Estimates for ideal, clean interfaces

{"formula": "TiAl₃(001) deposited on CaZnF₄(101)", "xc": "ML-r2SCAN+rVV10", "remark": "this method failed a lab check: work of separation", "work of separation W_sep [J/m^2]": 1.6}